Na4VSiAg3Te8 (space group #1) by ML-DD-r2SCANH with spin-orbit coupling => DD-r2SCANH minimum direct gap minus fundamental gap 0.049 eV
Pb7Sb2F20 (space group #2) by ML-DD-r2SCANH with spin-orbit coupling => DD-r2SCANH minimum direct gap minus fundamental gap 0.043 eV